ML-r2SCAN gives the barium yttrium copper silicide BaY2Cu11Si7 in P213 a stiffness coefficient c44 of 62 GPa.
ML-r2SCAN predicts that the V-Be compound VBe22 in Fd-3m has a stiffness coefficient c44 of 150 GPa.
ML-r2SCAN gives the lithium lead bismuth oxide LiPbBiO4 in P61 a stiffness coefficient c44 of 31 GPa.
ML-r2SCAN predicts that the barium lanthanum sulfide Ba2LaS3 in P-3m1 has a stiffness coefficient c44 of 46 GPa.
ML-r2SCAN predicts that Dy2Lu8Pb6S18O3 in R3 has a stiffness coefficient c44 of 32 GPa.
ML-r2SCAN predicts that the Pd-Cu-Al compound PdCuAl2 in P4/mmm has a stiffness coefficient c44 of 104 GPa.
ML-r2SCAN gives ordered MgTa0.5Nb0.5SbO6 in P-6c2 a stiffness coefficient c44 of 76 GPa.
ML-r²SCAN+rVV10 predicts that the lanthanum silver nitride La3AgN in Pm-3m has a stiffness coefficient c44 of 26 GPa.
ML-r2SCAN gives the Ba-Sr-Ca-Pt compound BaSr2CaPt in P4/mmm a stiffness coefficient c44 of 13 GPa.
ML-r2SCAN gives K3TlS3 in P21/c a stiffness coefficient c44 of 9 GPa.
ML-r2SCAN predicts that the Nb-W-Sn compound NbWSn in I4/mmm has a stiffness coefficient c44 of 62 GPa.
ML-r2SCAN predicts that GeZn2Nb6 in C2/m has a stiffness coefficient c44 of 79 GPa.